Estimated by a model fitted to DFT

According to ML-predicted HSE06, W on the Si site beside Ti replacing a Si atom in 4H-SiC has a binding energy associated with Ti_Si(0) + W_Si(+2) → Ti_Si–W_Si(+2) of 0.13 eV.